Neural-network predictions for possibly hypothetical materials:

NaSn₂(PO₄)₃ (R3̄c); ML-HSE06; normal-incidence reflectivity from ε∞: 0.0545
LiAlMnO4 (Pnma); ML-r²SCAN; normal-incidence reflectivity from ε∞: 0.138
Rb₂Zn₃SiAs₄ (C222); ML-HSE06; normal-incidence reflectivity from ε∞: 0.230
AgScGeS₃ (P2/m); ML-HSE06; normal-incidence reflectivity from ε∞: 0.243
ZnSb₂Se₄ (C2/m); ML-r2SCAN+rVV10 and PBEsol+U; normal-incidence reflectivity from ε∞: 0.335
Ra₃Si₃BSbN₆ (P6₃/mmc); ML-r2SCAN and r2SCAN+rVV10; normal-incidence reflectivity from ε∞: 0.165
Ti₃InFe₂C₃N₁₁ (Cmmm); ML-r2SCAN and HSE06; normal-incidence reflectivity from ε∞: 0.214
PrZnSi₂P₅ (P2/c); ML-r²SCAN; normal-incidence reflectivity from ε∞: 0.299
Ba₂CaGe₂OS₆ (P4̄2₁m); ML-HSE06; normal-incidence reflectivity from ε∞: 0.114
NiGaF₆ (R3̄); ML-r2SCAN and HSE06; normal-incidence reflectivity from ε∞: 0.0588
Sc₂GeO₅ (C2/c); ML-r²SCAN; normal-incidence reflectivity from ε∞: 0.101
CdCu2Sn2HgF12 (P2/c); ML-r2SCAN+U and HSE06; normal-incidence reflectivity from ε∞: 0.0640
BaLi2HfSe4 (I222); ML-HSE06; normal-incidence reflectivity from ε∞: 0.141
CrSnF7 (Imma); ML-r2SCAN and r2SCAN+rVV10; normal-incidence reflectivity from ε∞: 0.0417
MgTi₇V₇O₂₄(SO₄) (P1); ML-HSE06; normal-incidence reflectivity from ε∞: 0.131
TcClF₃ (Pc); ML-HSE06; normal-incidence reflectivity from ε∞: 0.081
K5CO4(OH) (C2/m); ML-HSE06; normal-incidence reflectivity from ε∞: 0.0429
Ag₂CdGeSe₂S₂ (C2); ML-r2SCAN and r2SCAN+rVV10; normal-incidence reflectivity from ε∞: 0.214
WO(NO₄) (P2₁2₁2₁); ML-r2SCAN+U and HSE06; normal-incidence reflectivity from ε∞: 0.118
Cs₃MnSe₃ (P1̄); ML-PBEsol+U; normal-incidence reflectivity from ε∞: 0.148
CuMg₂TlS₄ (I4̄2m); ML-r²SCAN; normal-incidence reflectivity from ε∞: 0.199
CaAs₂ (P2₁/c); ML-HSE06; normal-incidence reflectivity from ε∞: 0.282
Li₃InMo₂O₆(AsO₄)₂ (P1̄); ML-HSE06; normal-incidence reflectivity from ε∞: 0.093
NiMnTi₂O₆ (R3); ML-r2SCAN+U and HSE06; normal-incidence reflectivity from ε∞: 0.152
BaIn₂Sb₂O₇ (R32); ML-HSE06; normal-incidence reflectivity from ε∞: 0.084
Li₂TiSnS₄ (Pc); ML-r2SCAN and HSE06; normal-incidence reflectivity from ε∞: 0.185
TaScON2 (P21); ML-HSE06; normal-incidence reflectivity from ε∞: 0.201
NdPr₃(BO₃)₄ (R32); ML-r²SCAN; normal-incidence reflectivity from ε∞: 0.090
Ca₂AlO₃Br (P4/nmm); ML-r2SCAN+U+rVV10 and HSE06; normal-incidence reflectivity from ε∞: 0.086
Cs3IO5 (Cmcm); ML-r²SCAN; normal-incidence reflectivity from ε∞: 0.0659
H9C10IN2 (P-1); ML-HSE06; normal-incidence reflectivity from ε∞: 0.080
SrCoF4 (I4/mcm); ML-HSE06; normal-incidence reflectivity from ε∞: 0.0390